Properties predicted by machine learning for materials that may not exist:

a film of TaSb2 (20-1) on PbF4 (001) was studied in ML-r²SCAN+rVV10 with HSE06 band edges (remark: this method failed a lab check), where its n-SBH equals -0.06 eV. Within ML-r²SCAN+rVV10 with HSE06 band edges, a film of LaRu2 (110) on InPS4 (100) (remark: this method failed a lab check) is found to have an n-SBH of 1.45 eV. a film of Ta2C (01-11) on Ba2ZnBi2 (010) was studied in ML-r²SCAN+rVV10 with HSE06 band edges (remark: this method failed a lab check), where its n-SBH equals 0.04 eV. Within ML-r²SCAN+rVV10 with HSE06 band edges, a film of Pd3S (001) on ScPtSb (110) (remark: this method failed a lab check) is found to have an n-SBH of 0.92 eV. Within ML-r²SCAN+rVV10 with HSE06 band edges, a film of Zr (10-11) on BaAgP (10-12) (remark: this method failed a lab check) is found to have an n-SBH of 0.31 eV. Within ML-r²SCAN+rVV10 with HSE06 band edges, a film of LaPd3 (100) on InGaZnO4 (11-20) (remark: this method failed a lab check) is found to have an n-SBH of 0.05 eV. Within ML-r²SCAN+rVV10 with HSE06 band edges, a film of hexagonal Co (0001) on TiS3 (001) (remark: this method failed a lab check) is found to have an n-SBH of 0.19 eV. Within ML-r²SCAN+rVV10 with HSE06 band edges, R-3m Ti5Al2C3(0001) on Pmn21 AgCu2PS4(010) (remark: this method failed a lab check) is found to have an n-SBH of 1.79 eV. a film of V2GaC (0001) on SnO2 (100), fit 3 was studied in ML-r²SCAN+rVV10 with HSE06 band edges (remark: this method failed a lab check), where its n-SBH equals -0.53 eV. Within ML-r²SCAN+rVV10 with HSE06 band edges, I4/mcm Zr2Si(101) on Fm-3m BaSe(100) (remark: this method failed a lab check) is found to have an n-SBH of 0.28 eV. Within ML-r²SCAN+rVV10 with HSE06 band edges, a film of Ca (110) on Ca3WO6 (10-1) (remark: this method failed a lab check) is found to have an n-SBH of 0.22 eV. Within ML-r²SCAN+rVV10 with HSE06 band edges, a film of WSi2 (101) on AgCu2PS4 (010) (remark: this method failed a lab check) is found to have an n-SBH of 1.47 eV. a film of Mg (10-10) on K3Sb (0001) was studied in ML-r²SCAN+rVV10 with HSE06 band edges (remark: this method failed a lab check), where its n-SBH equals -0.07 eV. Within ML-r²SCAN+rVV10 with HSE06 band edges, a film of Ta (110) on MgO (100) (remark: this method failed a lab check) is found to have an n-SBH of 2.59 eV. Within ML-r²SCAN+rVV10 with HSE06 band edges, a film of TiAl (101) on InAs (110) (remark: this method failed a lab check) is found to have an n-SBH of -0.54 eV. Fm-3m Cu(100) on R3m InSe(0001) was studied in ML-r²SCAN+rVV10 with HSE06 band edges (remark: this method failed a lab check), where its n-SBH equals -0.11 eV. a film of Fe (110) on BaSiF6 (11-20) was studied in ML-r²SCAN+rVV10 with HSE06 band edges (remark: this method failed a lab check), where its n-SBH equals 3.71 eV. P42/mnm IrO2(100) on Fm-3m SrTe(100), fit 2 was studied in ML-r²SCAN+rVV10 with HSE06 band edges (remark: this method failed a lab check), where its n-SBH equals 1.39 eV. a film of MoSi2 (001) on cubic LaAlO3 (110) was studied in ML-r²SCAN+rVV10 with HSE06 band edges (remark: this method failed a lab check), where its n-SBH equals 0.73 eV. a film of tetragonal YSi2 (001) on Se (10-10) was studied in ML-r²SCAN+rVV10 with HSE06 band edges (remark: this method failed a lab check), where its n-SBH equals 1.02 eV. a film of CuAu (110) on BiOF (001) was studied in ML-r²SCAN+rVV10 with HSE06 band edges (remark: this method failed a lab check), where its n-SBH equals 0.86 eV. Within ML-r²SCAN+rVV10 with HSE06 band edges, a film of NdZn (100) on InP (110) (remark: this method failed a lab check; 4f levels left out) is found to have an n-SBH of 0.28 eV. Within ML-r²SCAN+rVV10 with HSE06 band edges, a film of PdSi (011) on ZrOS (110) (remark: this method failed a lab check) is found to have an n-SBH of 0.77 eV. Within ML-r²SCAN+rVV10 with HSE06 band edges, a film of RuAl (100) on NaH (100) (remark: this method failed a lab check) is found to have an n-SBH of 0.93 eV. a film of SrTl (110) on LiF (100) was studied in ML-r²SCAN+rVV10 with HSE06 band edges (remark: this method failed a lab check), where its n-SBH equals 4.37 eV. a film of SrHg (111) on InP (110) was studied in ML-r²SCAN+rVV10 with HSE06 band edges (remark: this method failed a lab check), where its n-SBH equals 0.38 eV. Within ML-r²SCAN+rVV10 with HSE06 band edges, a film of Zr (10-11) on SrO (100) (remark: this method failed a lab check) is found to have an n-SBH of 0.37 eV. a film of YZn (110) on BAs (110), fit 3 was studied in ML-r²SCAN+rVV10 with HSE06 band edges (remark: this method failed a lab check), where its n-SBH equals 1.29 eV. Within ML-r²SCAN+rVV10 with HSE06 band edges, a film of VRh3 (100) on YPO4 (110) (remark: this method failed a lab check) is found to have an n-SBH of 2.97 eV. Fm-3m Ag(110) on P63mc AlN(11-20) was studied in ML-r²SCAN+rVV10 with HSE06 band edges (remark: this method failed a lab check), where its n-SBH equals 2.80 eV. a film of TmMg (111) on Y2SiO5 (20-1) was studied in ML-r²SCAN+rVV10 with HSE06 band edges (remark: this method failed a lab check; 4f levels left out), where its n-SBH equals 1.25 eV. a film of NdTe (100) on Ca3SnO (110) was studied in ML-r²SCAN+rVV10 with HSE06 band edges (remark: this method failed a lab check; 4f levels left out), where its n-SBH equals 0.64 eV.